Estimates for ideal, clean interfaces

With ML-estimated r2SCAN+rVV10, we obtain for an I4/mmm MoSi2(001)/I4/mcm Ba3SiO5(001) junction (remark: this method failed a lab check: work of separation) a work of separation of 1.45 J/m².

With ML-estimated r2SCAN+rVV10, we obtain for P63/mmc Os(10-10) on P42/mnm SnO2(110) (remark: this method failed a lab check: work of separation) a work of separation of 1.84 J/m².